ML-DFT-HSE06 gives Ca3V2O8 (calcium orthovanadate) (R-3m) an estimated energy band gap of 5.09 eV. ML-r2SCAN+rVV10 gives bilayer SnCr2Te4 (remark: this method failed a lab check) an energy per unit area required to separate the layers of 0.384 J m⁻².